Estimated by a model fitted to DFT

crystal & method & remark & work of separation W$_{sep}$ [J/m^2] \\
\hline
orthorhombic Mo$_2$C(111)/tetragonal Mo$_3$B$_2$(100) interface & estimated r2SCAN+rVV10 & - & 5.13 \\
trigonal Ge$_2$As$_2$Te$_5$(0001)/cubic InP(111)A interface & estimated r2SCAN+rVV10 & - & 0.4 \\
Zr(0001)/Ca-terminated CaSnO$_3$(010) & estimated r2SCAN+rVV10 & this method failed a lab check: a work of adhesion's change between two substrates & 1.99 \\
FeB-type ZrGe(001)/orthorhombic Ni$_2$Ge(100) interface & estimated r2SCAN+rVV10 & - & 3.1 \\
I4/mmm TaNi2(110) on Im-3m W(110) & estimated r2SCAN+rVV10 & - & 5.36 \\
Fm-3m CeO2(110) on Fd-3m C(111) & estimated r2SCAN+rVV10 & - & 1.45 \\
fcc Co(111)/cubic LaZn(100) interface & estimated r2SCAN+rVV10 & - & 3.15 \\
fcc Pd(110)/hexagonal Ti$_2$GaC(10-10) interface & estimated r2SCAN+rVV10 & - & 3.34 \\
cubic SrTl(110)/cubic Cu$_3$TaS$_4$(110) interface & estimated r2SCAN+rVV10 & this method failed a lab check: work of separation & 1.46 \\
Ca(001)/Ta$_2$C(0001) & estimated r2SCAN+rVV10 & this method has passed no lab check, and failed one on pairs that react & 2.14 \\
orthorhombic Ag$_3$Sn(100)/monoclinic HfS$_3$(001) interface & estimated r2SCAN+rVV10 & this method failed a lab check: work of separation & 0.47 \\
defect chalcopyrite ZnAl$_2$Se$_4$(100)/orthorhombic MgGeN$_2$(010) interface & estimated r2SCAN+rVV10 & - & 0.43 \\
B$_{27}$-TiB(101)/α-Pt$_2$Si(100) interface & estimated r2SCAN+rVV10 & - & 4.43 \\
zinc-blende ZnTe(110)/tetragonal InGaAs$_2$(112) [zincblende (110)] interface & estimated r2SCAN+rVV10 & - & 1.16 \\
hexagonal BN(0001)/trigonal AgScSe$_2$(10-10) interface & estimated r2SCAN+rVV10 & - & 0.26 \\
orthorhombic PtGe(001)/PbFCl-type LaSF(101) interface & estimated r2SCAN+rVV10 & this method failed a lab check: work of separation & 0.83 \\
hcp Os(10-10)/cubic CsAu(100) interface & estimated r2SCAN+rVV10 & this method failed a lab check: work of separation & 1.56 \\
tetragonal WSi$_2$(110)/α-Mg$_3$Sb$_2$(10-11) interface & estimated r2SCAN+rVV10 & this method failed a lab check: work of separation & 1.54 \\
cubic CoSi$_2$(110)/cubic HfRu(100) interface & estimated r2SCAN+rVV10 & - & 4.53 \\
monoclinic LaNbO$_4$(010)/orthorhombic ZrGeTe$_4$(010) interface & estimated r2SCAN+rVV10 & - & 0.29 \\
trigonal TiSe$_2$(0001)/4H-CdBr$_2$(0001) [4H polytype] interface & estimated r2SCAN+rVV10 & this method failed a lab check: work of separation & 0.23 \\
orthorhombic PdSi(011)/rhombohedral CaCN$_2$(01-12) interface & estimated r2SCAN+rVV10 & this method failed a lab check: work of separation & 1.05 \\
fcc Rh(110)/cubic Laves phase PrPt$_2$(100) interface & estimated r2SCAN+rVV10 & - & 4.4 \\
I41/amd Sn(100) on R-3m NaTmS2(10-14) & estimated r2SCAN+rVV10 & this method failed a lab check: work of separation & 0.64 \\
rhombohedral CaCN$_2$(01-12)/tetragonal ZnSnP$_2$(100) interface & estimated r2SCAN+rVV10 & - & 0.28 \\
Pm-3m ScAl3(100) on P63/mmc Nb4AlC3(0001) & estimated r2SCAN+rVV10 & - & 3.9 \\
P213 RhSi(110) on I-42m Cu2HgGeS4(110) & estimated r2SCAN+rVV10 & this method failed a lab check: work of separation & 1.25 \\
hexagonal SrIn$_2$P$_2$(0001)/tetragonal LaOF(001) interface & estimated r2SCAN+rVV10 & - & 0.84 \\
orthorhombic V$_6$Si$_5$(110)/rhombohedral RbNdS$_2$(0001) interface & estimated r2SCAN+rVV10 & this method failed a lab check: work of separation & 0.4 \\
tetragonal MoSi$_2$(110)/rhombohedral CdCl$_2$(0001) interface & estimated r2SCAN+rVV10 & this method failed a lab check: work of separation & 0.4 \\
hexagonal CaIn$_2$P$_2$(0001)/ε-ZnO$_2$H$_2$(001) interface & estimated r2SCAN+rVV10 & - & 1.26 \\
D03 LaMg$_3$(111)/hexagonal MoTe$_2$(0001) interface & estimated r2SCAN+rVV10 & this method failed a lab check: work of separation & 0.91 \\